Output of a DFT surrogate for possibly hypothetical materials (not simulated directly):

C10H6INO (P21/c) by ML-r2SCAN + spin-orbit coupling -> conduction spin splitting 0 meV
NaScCrSiBiS7 (P1), (10-1) surface, from the bulk band edges by ML-hybrid DFT (HSE06) -> electron affinity 4.0 eV
CuAl2GeO6 (P1) by ML-DFT (r2SCAN) -> universal anisotropy index 0.6
NbAg2 (I4/mmm) by ML-DFT (r2SCAN) -> Debye temperature 260 K
PdGe2 (Pnnm) by ML-r2SCAN+rVV10 -> resistivity times mean free path along worst axis 21 ×10⁻¹⁶ Ω m²
Sc2PdNi (P4/mmm) by ML-DFT (r2SCAN) -> bulk over shear modulus 2.7
La2NiZrO6 (P21/c) by ML-r2SCAN+U -> elastic constant (C33) 250 GPa
YPt2CuAl (I-4m2) by ML-DFT (r2SCAN) -> elastic constant (C11) 160 GPa
C11H13ClN2O (P21) by ML-r2SCAN+rVV10 shifted to the HSE06 gap -> birefringence at long wavelengths 0.21
Mo3N2 (P63/mcm) by ML-DFT (r2SCAN) -> size of the spin polarisation at Fermi level 3 %
Rb2Hg7S8 (P-3m1) by ML-r2SCAN+rVV10 -> isochoric specific heat at 298 K 0.21 J/(g K)
Hf2ZrNiRh2Al3 (Amm2) by ML-DFT (r2SCAN) -> universal anisotropy index 1.8